Estimates, from a fitted model

Columns: ML-estimated Debye temperature θ_D [K]; ML-estimated atomic volume [Å³]; ML-estimated enthalpy of formation [eV/atom]; ML-estimated thermal conductivity [W/(m K)]
iridium neodymium selenide Ir0.819Nd0.091Se2 (Pa-3) is 270, 19.31, -0.54, 3.11
lanthanum yttrium arsenide La4YAs2 is 205, 30.2, -1.0, 1.41
Ba2MnZn2P2O2 (I4/mmm) is 275, 18.63, -1.6, 1.97
Fe0.6Ga0.4 is 358, 13.30, -0.16, 10.6
hafnium platinum sulfide HfPtS4 is 225, 20.2, -1.0, 16.2
CsCSAs is 127, 30.1, -0.33, 1.20
CuIr2Te3.9S0.1 is 160, 23.1, -0.27, 3.42
lanthanum copper niobium oxide LaCu3Nb4O12 is 477, 12.00, -2.5, 1.46
LaS2Ir3 is 255, 17.85, -0.79, 10.4
Li2TlAl is 251, 17.78, -0.22, 26.2
YGeSc is 357, 22.9, -0.9, 6.0
iron silicide Fe3Si2 is 493, 11.82, -0.33, 4.83
LiSiEr is 379, 19.34, -0.64, 2.79
Ni4Sb8.36Si3.64 is 275, 20.5, -0.22, 22.3
Tb-Co-Mg compound Tb3.3CoMg1.7 is 212, 25.7, -0.18, 1.01
Ta-Re compound Ta1.5Re0.5 is 297, 17.03, -0.24, 42.5
silver zinc indium selenide AgZn2InSe4 is 219, 24.9, -0.64, 1.80
Mn-In-Rh compound Mn6InRh6 is 339, 14.52, -0.36, 22.0
Ca2O9Re3 (I23) is 393, 12.26, -2.2, 4.41
Al-In-Co-Pt compound Al8In21Co9Pt2 is 291, 18.38, -0.24, 10.0
Fe-Ni compound FeNi2 is 451, 11.31, -0.08, 131
LiAg4SNO4 is 209, 14.05, -0.71, 0.60
strontium antimonide Sr3Sb is 187, 39.3, -0.74, 1.05
gallium indium antimonide Ga0.6In0.4Sb is 236, 30.7, -0.18, 7.0
Pd-Cu compound Pd0.36Cu0.64 is 305, 12.89, -0.12, 198
manganese gallium magnesium germanide MnGa0.9Mg0.1Ge (P4/nmm) is 342, 15.86, -0.20, 5.4
NaCeP2H2S6 is 255, 20.9, -0.9, 1.28
V-Ta compound V0.15Ta0.85 is 251, 17.50, 0.00, 34.7
Nd0.98As0.81S1.11O0.1 (P4/nmm) is 303, 22.1, -1.9, 1.84
K2CuCl4 is 189, 26.9, -1.6, 1.24
Y-Sc-Ga compound YScGa2 (Cmcm) is 333, 21.8, -0.72, 13.2
Yb-Ag-Bi compound Yb3Ag3Bi4 is 156, 26.4, -0.55, 2.91